crystal, space group, functional, remark, result
MgPtP, "P2_13, #198", ML-DFT (r2SCAN), -, elastic constant (C12) 108 GPa
Ce2ScLiO6, "P2_1/c, #14", ML-DFT (r2SCAN), -, zero point energy 58.5 meV/atom
BaNiAu, "Pnma, #62", ML-DFT (r2SCAN), -, transverse sound speed 1.45 km/s
"LaIr5 on Si(001), with segregated W", -, ML-r2SCAN with HSE06 band edges, this method failed a lab check, hole barrier 0.55 eV